At the ML-r2SCAN with HSE06 band edges level, N at the O position in monoclinic Ba1 O7 Si2 Ti1 (C2) (remark: further charges may be stable) shows a (0/+1) CTL above the VBM of 1.3 eV. At the ML-r2SCAN+rVV10 level, F-43m ScNiBi(110) on R-3m Ge4As2Te7(0001) (remark: this method failed a lab check) shows an ideal work of separation of 1.0 J/m^2.